| formula | symmetry | theory | estimated band gap [eV] |
|---|---|---|---|
| As$_3$Cs$_5$F$_3$H$_4$Mg | P-1 | ML-HSE06 | 1.96 |
| HfNa$_2$Se$_3$ | C2/m | ML-HSE06 | 2.42 |
| Br$_2$CdH$_6$N$_2$ | C2/m | ML-HSE06 | 4.41 |
| SrFe2CdF8 | I41/acd | ML-HSE06 | 2.95 |
| As$_2$MgS$_4$ | C2/m | ML-HSE06 | 1.75 |
| lanthanum yttrium oxide | P3m1 | ML-HSE06 | 5.60 |
| GaInW$_2$ | I-42d | ML-HSE06 | 0.00 |
| Ca$_4$GeO$_{20}$Si$_3$Ti$_4$ | P1 | ML-HSE06 | 4.58 |
| AlAs$_2$LiS$_6$ | P-31c | ML-HSE06 | 3.07 |
| AlAsSe3 | C2/m | ML-HSE06+D3 | 1.55 |
| CdGeRb$_2$Te$_4$ | Fddd | ML-HSE06 | 1.45 |
| BaPbSe$_2$ | P2$_1$/m | ML-DD-r2SCANH with spin-orbit coupling | 1.92 |